Estimated by a model fitted to DFT

Formula  Functional  Work of interfacial separation [J/m²]
I41/amd Mo2N(001) on I4/mmm SrGa4(112)  estimated r2SCAN+rVV10  2.71
tetragonal Bi2O2Se(101) with a rhombohedral Th3N4(0001) overlayer  estimated r2SCAN+rVV10  1
cubic CoGa(110) with an orthorhombic CoGe2(201) overlayer  estimated r2SCAN+rVV10  3.1
cubic LaCd(111) with a tetragonal Ti4O5(001) overlayer  estimated r2SCAN+rVV10  1.74